A fitted model's guesses.

glassy Si<sub>27.6</sub>Ca<sub>16.2</sub>O<sub>25.9</sub>N<sub>30.4</sub> | ML-r2SCAN+rVV10 (remark: a learned potential made the glass) | average cation coordination: 4.76
glassy Al<sub>30.9</sub>Zr<sub>11.4</sub>O<sub>34.6</sub>N<sub>23.1</sub> | ML-r2SCAN+rVV10 (remark: a learned potential made the glass) | average cation coordination: 4.70
glassy Si-Ca-K-O (cation ratio Si:Ca:K = 60:34:6) | ML-r2SCAN+rVV10 (remark: a learned potential made the glass) | average cation coordination: 4.89
glassy Si<sub>36.5</sub>Sc<sub>2.5</sub>Al<sub>2.1</sub>O<sub>17.1</sub>N<sub>41.8</sub> | ML-r2SCAN+rVV10 (remark: a learned potential made the glass) | average cation coordination: 4.10
glassy Si-Ca-Mg-O (cation ratio Si:Ca:Mg = 59:31:10) | ML-r2SCAN+rVV10 (remark: a learned potential made the glass) | average cation coordination: 4.73
glassy (Zr<sub>0.37</sub>Si<sub>0.29</sub>Hf<sub>0.29</sub>Ti<sub>0.05</sub>)O<sub>2</sub> | ML-r2SCAN+rVV10 (remark: a learned potential made the glass) | average cation coordination: 5.57
amorphous Si76Zr24 oxynitride with 18% N | ML-r2SCAN+rVV10 (remark: a learned potential made the glass) | average cation coordination: 4.36
glassy Hf-La-Zr-O (cation ratio Hf:La:Zr = 56:37:7) | ML-r2SCAN+rVV10 (remark: a learned potential made the glass) | average cation coordination: 6.57
glassy In-Si-Al-O (cation ratio In:Si:Al = 75:12:13) | ML-r2SCAN+rVV10 (remark: a learned potential made the glass) | average cation coordination: 5.29
glassy Si-Ba-K-O (cation ratio Si:Ba:K = 60:33:7) | ML-r2SCAN+rVV10 (remark: a learned potential made the glass) | average cation coordination: 5.33
amorphous Si52Zn43Ge5 oxide | ML-r2SCAN+rVV10 (remark: a learned potential made the glass) | average cation coordination: 4.07
amorphous Hf59Y19Mo17Si5 oxide | ML-r2SCAN+rVV10 (remark: a learned potential made the glass) | average cation coordination: 6.12
amorphous Hf74Al22Zr4 oxide | ML-r2SCAN+rVV10 (remark: a learned potential made the glass) | average cation coordination: 6.07
amorphous W54Ta46 oxynitride with 10% N | ML-r2SCAN+rVV10 (remark: a learned potential made the glass) | average cation coordination: 5.23
amorphous Sn65As21W14 oxide | ML-r2SCAN+rVV10 (remark: a learned potential made the glass) | average cation coordination: 5.44
glassy Si-Ti-B-O (cation ratio Si:Ti:B = 43:33:24) | ML-r2SCAN+rVV10 (remark: a learned potential made the glass) | average cation coordination: 4.03
glassy Al<sub>41.9</sub>O<sub>48.8</sub>N<sub>9.3</sub> | ML-r2SCAN+rVV10 (remark: a learned potential made the glass) | average cation coordination: 4.43
glassy Si-In-Sn-Mg-O (cation ratio Si:In:Sn:Mg = 43:19:19:19) | ML-r2SCAN+rVV10 (remark: a learned potential made the glass) | average cation coordination: 4.81
glassy IGZO (Ga:Zn:In = 59:34:7) | ML-r2SCAN+rVV10 (remark: a learned potential made the glass) | average cation coordination: 4.48
glassy Si<sub>22.9</sub>Ba<sub>15.4</sub>Y<sub>5.7</sub>O<sub>28</sub>N<sub>28</sub> | ML-r2SCAN+rVV10 (remark: a learned potential made the glass) | average cation coordination: 5.32
glassy Si-B-Al-O (cation ratio Si:B:Al = 65:21:14) | ML-r2SCAN+rVV10 (remark: a learned potential made the glass) | average cation coordination: 3.79
glassy Sc-doped Ta<sub>2</sub>O<sub>5</sub> (14 cation % Sc) | ML-r2SCAN+rVV10 (remark: a learned potential made the glass) | average cation coordination: 5.72
glassy HZO (Hf:Zr = 80:20) | ML-r2SCAN+rVV10 (remark: a learned potential made the glass) | average cation coordination: 6.48
amorphous La54Hf38W8 oxynitride with 47% N | ML-r2SCAN+rVV10 (remark: a learned potential made the glass) | average cation coordination: 5.78